ML-r²SCAN+rVV10 predicts that monoclinic C$_{16}$H$_{16}$BrNO (space group P2$_{1}$, No. 4) has a predicted band gap of 3.4 eV. ML-r²SCAN gives Cu1 Se7 Sn1 Tb3 (space group P$\bar{1}$) (remark: 4f levels left out) a predicted band gap of 1.3 eV.